This document contains no calculations or measurements, only machine-learned estimates of what each named method would give. Some random noise has been added.

Modelling the first-neighbour pair formed by one Ru atom in an interstitial position and one As atom in place of a host O atom in ZnO with ML-estimated HSE06, one finds that the pair binding energy (energy of the isolated neutral defects minus that of the neutral pair) is 2.9 eV.
Property: binding energy (neutral pair relative to its separate neutral parts, positive if bound); system: HfZrO4 with the Fe interstitial sitting right next to In occupying one Zr site; ML-estimated HSE06 value: about 5.1 eV.
With exchange and correlation described by ML-estimated HSE06, the binding energy (energy released when two neutral defects form a neutral pair) for a complex of La occupying one Ga site and a single Bi atom replacing Ga at nearest-neighbour separation in GaP (F-43m) is 0.3 eV.
Method: ML-estimated HSE06; property: defect-pair binding energy; structure: the nearest-neighbour configuration of Sb substituting for S and the As-on-S substitution in monolayer WS2 (remark: all defects neutral); value: 0.7 eV.
